Surrogate-model predictions

polar orthorhombic hafnium dioxide, Bi interstitial migration, net charge 0
functional: ML-predicted HSE06
migration barrier: 1.51 eV

alpha-quartz silicon dioxide (P3_221, #154), Ca–Zn defect pair (Ca_Si–Zn_Si)
functional: estimated HSE06
complex binding energy (p-type limit, EF = Ev, positive if bound): 2 eV

HfZrO4 (Pc), Si on O's site next to interstitial Be, an ordered alloy
functional: estimated HSE06
remark: shallow levels aren't counted
(0/+2) CTL above the VBM: 2.93 eV

3C-silicon carbide, Mg–Na defect pair (Mg_Si–Na_i)
functional: surrogate HSE06
remark: shallow levels aren't counted
(-1/0) CTL above the VBM: 0.57 eV

sapphire (aluminium oxide), Mo–Mo defect pair (Mo_Al–Mo_Al)
functional: estimated HSE06
complex binding energy ((Mo_Al-Mo_Al)^-2 formed from Mo_Al^-1 + Mo_Al^-1, positive if bound): 1.05 eV

bixbyite In2O3 (Ia-3), As on O's site next to Y on In's site
functional: ML-HSE06
complex binding energy (neutral pair from neutral constituents, positive if bound): -0.13 eV

cubic cerium(IV) oxide, Mo–Si defect pair (Mo_Ce–Si_Ce)
functional: ML-predicted HSE06
remark: shallow levels aren't counted
(+2/+3) CTL above the VBM: 0.61 eV

hexagonal gallium(III) nitride, C–Cl defect pair (C_Ga–Cl_N)
functional: ML-HSE06
complex binding energy ((C_Ga-Cl_N)^+1 formed from C_Ga^+1 + Cl_N^0, positive if bound): 2.11 eV

beta-Si3N4 (P63/m), Hf on Si's site next to interstitial C
functional: estimated HSE06
complex binding energy ((Hf_Si-C_i)^0 formed from Hf_Si^0 + C_i^0, positive if bound): 0.77 eV

diamond cubic silicon (Fd-3m, #227), C–Y defect pair (C_Si–Y_Si)
functional: estimated HSE06
complex binding energy (p-type limit, EF = Ev, positive if bound): 1.08 eV